Crystal & Symmetry & Functional & Vibrational free energy (100 K) [meV/atom] \\
\hline
Al2 Cu1 Rb3 S6 Se2 Ta1 & P$\bar{1}$ & ML-r2SCAN+rVV10 & 28.1 \\